Approximate values: calculated results with some random noise added.

Turning to an interstitial hydrogen atom at the interface of In0.5Al0.5As grown on (001)-oriented In0.5Ga0.5As (2D concentration of 1.44×10¹⁴ atoms per cm²), the approximate r2SCAN ΔE_seg (In0.5Al0.5As bulk → interface) amounts to about -0.2 eV.
Next is Lu on Hf's site next to a vacancy of O in monoclinic HfO2 (P21/c), where approximate r2SCAN puts the pair binding energy for Lu_Hf^{-} + v_O^{-} -> (Lu_Hf–v_O)^{2-} (positive if bound) at -0.7 eV.
The short answer is that the approximate HSE06 double acceptor level (−/2−) below Ec for Li on Ga's site next to P on N's site in wurtzite GaN (P63mc) (remark: Li_Ga–P_N can rearrange into a lower defect) is about 0.64 eV.
Approximate HSE06 predicts the pair binding energy for Fermi energy at mid-gap (positive if bound) for Ga on Si's site next to interstitial H in diamond cubic Si (Fd-3m) to be 1.1 eV.
The entry for HfS2 on Cu2WS4 records the approximate r2SCAN+rVV10 with HSE06 band edges ΔEc (top layer relative to the bottom layer) as about -1.37 eV.
Estimated pair binding energy for neutral defects (positive if bound) for the Mg_Si-O_N complex in β-Si3N4 (remark: the host may rearrange around O_N(0)) (approximate HSE06): about 4.86 eV.
Q: What is the approximate r2SCAN lowest obtained energy ΔE_min at 4.4 Å defect spacing and charge -3, measured from the closest-pair configuration for Ca on Zr's site next to N on O's site in monoclinic ZrO2 (P21/c)? A: -0.48 eV.
For the donor level (+/0) above Ev for the As_N-C_N complex in alpha-GaN, the approximate r2SCAN value is 0.02 eV.
For the pair binding energy for neutral defects (positive if bound) of the Ga_Ti-v_O complex in rutile TiO2 (remark: sensitive to the host's soft mode), approximate HSE06 yields 3.3 eV.
This section concerns I4/mmm NbPd3(001) on I4/mcm Mo2B(001), whose interfacial work of separation in approximate r2SCAN+rVV10 is about 4.76 J/m2.
Q: What is the approximate r2SCAN with hybrid band edges valence-band offset ΔEv (barrier for holes) for amorphous Ta0.7Pr0.3O2.2 on GaN (remark: a learned potential made the glass; 4f levels left out)? A: 0.82 eV.
The approximate HSE06 metastable transition level (5+/4+) above Ev for the C_O-Zr_In complex in bixbyite In2O3 (Ia-3) (remark: the host may rearrange around C_O–Zr_In(+5); C_O–Zr_In(+5) may not be converged) is about 2.20 eV.
